Estimated by a model fitted to DFT

Crystal; Method; Remark; Result
orthorhombic CaAg (010) deposited on tetragonal MnPt (101); ML-r2SCAN+rVV10; -; work of interfacial separation 2.08 J/m²
cubic TiRu (111) deposited on tetragonal PbTiO3 (100); ML-r2SCAN+rVV10; this method failed a lab check: work of separation; work of interfacial separation 2.7 J/m²
hexagonal LaGa2 (0001) deposited on orthorhombic PtSi (101); ML-r2SCAN+rVV10; -; work of interfacial separation 3.03 J/m²
hexagonal WN (0001) deposited on tetragonal MnPt (001); ML-r2SCAN+rVV10; -; work of interfacial separation 5.27 J/m²
cubic FeCo (110) deposited on tetragonal NbPd3 (112); ML-r2SCAN+rVV10; -; work of interfacial separation 4.19 J/m²
P4/mbm Ta3B2(100) on P4132 Nb3Al2C(100); ML-r2SCAN+rVV10; -; work of interfacial separation 4.79 J/m²
Pb (111)/AlN (11−20) interface; ML-r2SCAN+rVV10; this method failed its lab check; work of separation (WoS) 0.68 J/m²
tetragonal MoB (001) deposited on rhombohedral RbDyS2 (10-11); ML-r2SCAN+rVV10; this method failed a lab check: work of separation; work of interfacial separation 0.93 J/m²